Surrogate-model predictions

| compound | functional | remark | result |
|---|---|---|---|
| F-43m AlSb(110) on I-42d CdGeAs2(101) | ML-predicted r2SCAN+rVV10 | - | work of separation (WoS) 0.78 J/m² |
| Ba2ZrO4(001) grown on PbTe(100) | ML-predicted r2SCAN+rVV10 | - | work of separation (WoS) 0.45 J/m² |
| BaF2(111) grown on CdP2(100) | ML-predicted r2SCAN+rVV10 | - | work of separation (WoS) 0.38 J/m² |
| W2B(101) grown on TaN(11-20) [P-6m2] | ML-predicted r2SCAN+rVV10 | - | work of separation (WoS) 4.76 J/m² |
| Cmcm ScSi(010) on Pnma SrRuO3(100) | ML-predicted r2SCAN+rVV10 | - | work of separation (WoS) 2.78 J/m² |
| V5Si3(101) grown on VIr3(111) | ML-predicted r2SCAN+rVV10 | - | work of separation (WoS) 5.13 J/m² |
| Ni3P(110) grown on SnSe(010) [Cmcm] | ML-predicted r2SCAN+rVV10 | this method failed a lab check: work of separation | work of separation (WoS) 1.27 J/m² |
| NbSe2(0001) grown on Pt2Si3(0001) | ML-predicted r2SCAN+rVV10 | - | work of separation (WoS) 1.25 J/m² |
| Ba(110)/corundum-type In2O3(01−12) interface | ML-predicted r2SCAN+rVV10 | this method failed a lab check: a work of adhesion's change between two substrates | interfacial cleavage energy 2.56 J/m² |
| Pn-3m Cu2O(111) on P63mc AlN(0001)B | ML-predicted r2SCAN+rVV10 | - | work of separation (WoS) 3.9 J/m² |
| tetragonal MoO2(101) grown on Co2AlSi2(01-11) | ML-predicted r2SCAN+rVV10 | - | work of separation (WoS) 2.11 J/m² |
| WC(11-20) grown on CaNb2O6(100) | ML-predicted r2SCAN+rVV10 | this method failed a lab check: work of separation | work of separation (WoS) 1.4 J/m² |